Machine-learning estimates, not calculations

formula  method  remark  work per unit area to separate the interface into two free surfaces [J m⁻²]
α-ThSiO$_4$ (100) with an orthorhombic Ba$_2$ZnAs$_2$ (010) overlayer  ML-estimated r2SCAN+rVV10  -  0.78
Fm-3m RbCl(100) on R-3m YOF(01-12)  ML-estimated r2SCAN+rVV10  -  0.33
chalcopyrite CaGeN$_2$ (100) with an α-W (110) overlayer  ML-estimated r2SCAN+rVV10  this method failed a lab check: work of separation  4.16
orthorhombic Zr$_3$AlN (001) with an orthorhombic Mo$_2$C (101) overlayer  ML-estimated r2SCAN+rVV10  -  4.1
rhombohedral NaTmS$_2$ (10$\bar{1}$4) with a zinc-blende BeTe (110) overlayer  ML-estimated r2SCAN+rVV10  -  0.4
rhombohedral LaCuO$_3$ (01$\bar{1}$2) with a tetragonal YSi$_2$ (001) overlayer  ML-estimated r2SCAN+rVV10  -  6.23
B2 TiRe (100) with a cubic Nb$_3$Sn (110) overlayer  ML-estimated r2SCAN+rVV10  -  6.12
P63/mmc Ru(10-11) on Fm-3m LiI(100)  ML-estimated r2SCAN+rVV10  this method failed a lab check: work of separation  0.95
P63mc MgTe(10-10) on R-3m Bi2Te3(0001)  ML-estimated r2SCAN+rVV10  -  0.33
anti-PbCl2-type Cs$_2$S (001) with a tetragonal Sr$_2$TiO$_4$ (001) overlayer  ML-estimated r2SCAN+rVV10  -  0.32
R-3m RbSmS2(0001) on Pm-3m Mg3NF3(100)  ML-estimated r2SCAN+rVV10  -  0.25
cubic Ir (100) with an orthorhombic Nb$_3$B$_4$ (101) overlayer  ML-estimated r2SCAN+rVV10  -  5.81